Approximate values from a learned model for known or invented materials (not simulated directly)

monoclinic KBa₆MgPa₃As₁₀ (P2₁, monoclinic); ML-r²SCAN and r²SCAN+rVV10; lattice contribution to the permittivity ε_latt: 11.2
tetragonal MgBe₃Te₄ (P4̄m2, tetragonal); ML-r²SCAN+rVV10 and PBEsol+U; lattice contribution to the permittivity ε_latt: 1.87